Machine-learning estimates:

We ran ML-DFT-r2SCAN on tetragonal SrPa2SbN (P4/mmm) and found that its stiffness matrix element C66 is 45.0 GPa. When orthorhombic Ra4CoTaO8 (Cmmm) is calculated with ML-r2SCAN+U, the stiffness matrix element C66 is 41.5 GPa. When Zr6AgZn (I4/mmm) is calculated with ML-DFT-r2SCAN, the stiffness matrix element C66 is 43.1 GPa. When tetragonal Sr8P5O (I-4) is calculated with ML-r2SCAN+rVV10, the stiffness matrix element C66 is 23.4 GPa. We ran ML-r2SCAN+rVV10 on triclinic Ni16H26Cu2Sb4O12 (P-1) and found that its stiffness matrix element C66 is 28.0 GPa. When Na2CaVO(PO4)2 (I4/mmm) is calculated with ML-r2SCAN+U, the stiffness matrix element C66 is 55.9 GPa. We ran ML-DFT-r2SCAN on tetragonal IrAgZn4 (I4/mcm) and found that its stiffness matrix element C66 is 47.5 GPa. When tetragonal CuNi3AuS4 (I4/mmm) is calculated with ML-DFT-r2SCAN, the stiffness matrix element C66 is 26.1 GPa.